| Formula | Space group | Theory | Volume [Å³/atom] |
|---|---|---|---|
| Li₄ZrTi₇Te₁₂Cl₁₂ | P1̄, triclinic | ML-rev-vdW-DF2 | 26.9 |
| La-Rh-Au compound La₃Rh₂Au | P4/mmm, tetragonal | ML-r2SCAN meta-GGA | 24.1 |